Within ML-DFT-r2SCAN, B3Ag (space group P63/mmc) is found to have a net magnetization of 0.000 μB/atom.